Crystal	Space group	Method	Index of refraction
Zn3Sn3B3As2P7	#5	ML-r2SCAN and r2SCAN+rVV10	3.35